Machine-learning estimates, not calculations

ML-estimated HSE06 run on bixbyite In2O3, S at an O site paired with a Fe interstitial (remark: shallow levels aren't counted) finished: charge transition level (+5/+4) below the conduction band minimum = 2.31 eV
estimated HSE06 run on monoclinic HfO2 [P21/c], one F atom in place of a host O atom directly beside an extra Li atom between lattice sites (remark: shallow levels aren't counted) finished: ε(+2/0) measured down from the conduction band edge = 0.67 eV
ML-HSE06 run on corundum (Al2O3), Fe atom occupying an Al site next to an extra, interstitial Cl atom (remark: shallow levels aren't counted) finished: energy of the -2/-3 transition below the conduction band bottom = 0.22 eV
ML-predicted HSE06 run on fluorite CeO2, C_O-Se_O pair (remark: shallow levels aren't counted) finished: transition level below conduction band (+6/+4) = 1.56 eV
surrogate HSE06 run on alpha-quartz SiO2 [P3221], B on Si's site next to interstitial Cu (remark: shallow levels aren't counted) finished: +1/0 level below the conduction band minimum = 5.04 eV
ML-estimated HSE06 run on zinc-blende ZnSe [F-43m], first-neighbour pair formed by the Cl_i defect and Si occupying one Se site (remark: shallow levels aren't counted) finished: transition level below conduction band (0/-1) = 1.39 eV
ML-estimated HSE06 run on diamond, nearest-neighbour pair of the B_C substitutional defect and one Sb atom in place of a host C atom (remark: shallow levels aren't counted) finished: +1/0 level below the conduction band minimum = 4.63 eV
ML-estimated HSE06 run on wurtzite GaN, 1NN complex of an interstitial F atom with the Cl interstitial (remark: shallow levels aren't counted) finished: energy of the +2/+1 transition below the conduction band bottom = 2.95 eV
ML-estimated HSE06 run on wurtzite AlN [P63mc], Ag on Al's site next to S on N's site (remark: shallow levels aren't counted) finished: transition level below conduction band (+1/0) = 4.88 eV
ML-estimated HSE06 run on 4H-SiC, Be_Si-N_Si complex (remark: shallow levels aren't counted) finished: ε(+1/0) measured down from the conduction band edge = 3.12 eV
ML-estimated HSE06 run on BN [F-43m], Lu-on-B substitution paired with Mg on the B sublattice at nearest-neighbour distance (remark: shallow levels aren't counted) finished: transition level below conduction band (0/-1) = 4.13 eV
ML-estimated HSE06 run on hafnon (HfSiO4), Mg-on-Hf substitution immediately neighbouring the P_Si substitutional defect (remark: shallow levels aren't counted) finished: distance of the +2/+1 level below the conduction band = 7.19 eV
estimated HSE06 run on monoclinic ZrO2 [P21/c], Mg_Zr substitution paired with zinc on the zirconium site (remark: shallow levels aren't counted) finished: transition level below conduction band (0/-1) = 4.06 eV
ML-estimated HSE06 run on rutile SnO2, Li on Sn's site next to Zn on Sn's site (remark: shallow levels aren't counted) finished: depth of the -2/-3 level below the CBM = 0.77 eV
surrogate HSE06 run on B4 ZnO, Fe substituting for Zn paired with N replacing an O atom (remark: shallow levels aren't counted) finished: E_C − ε(+3/+1) = 2.49 eV
surrogate HSE06 run on CuAu-type InGaAs2, fluorine on the arsenic site next to a vacant arsenic site, an ordered alloy (remark: shallow levels aren't counted) finished: +3/+2 level below the conduction band minimum = 0.46 eV
surrogate HSE06 run on zinc-blende InP, indium atom at an interstitial site paired with interstitial lithium (remark: shallow levels aren't counted) finished: distance of the +4/+2 level below the conduction band = 1.1 eV
ML-estimated HSE06 run on zinc-blende ZnS, Mn interstitial in the first coordination shell of the Al_Zn substitutional defect (remark: shallow levels aren't counted) finished: depth of the +3/+2 level below the CBM = 2.88 eV
ML-predicted HSE06 run on monoclinic Ga2O3, Sr in place of one Ga atom beside a Be atom occupying a Ga site (remark: shallow levels aren't counted) finished: depth of the +1/0 level below the CBM = 3.5 eV
estimated HSE06 run on antiferrodistortive SrTiO3, interstitial Co directly beside Zn substituting for Ti (remark: shallow levels aren't counted) finished: -1/-2 transition level relative to the CBM (downward) = 0.02 eV
surrogate HSE06 run on hexagonal La2O3, Re_La substitution next to a K_i interstitial (remark: shallow levels aren't counted) finished: E_C − ε(0/-1) = 0.84 eV
surrogate HSE06 run on α-quartz GeO2 [P3121], lithium atom at an interstitial site beside a germanium vacancy (remark: shallow levels aren't counted) finished: depth of the -1/-3 level below the CBM = 1.9 eV
ML-predicted HSE06 run on SiGe, ordered as zinc blende (the real alloy is random), Ba in place of one Si atom next to Pt on the Ge site (remark: shallow levels aren't counted) finished: transition level below conduction band (-1/-2) = 0.25 eV
surrogate HSE06 run on bixbyite Y2O3, interstitial N next to interstitial Ni (remark: shallow levels aren't counted) finished: depth of the 0/-1 level below the CBM = 2.26 eV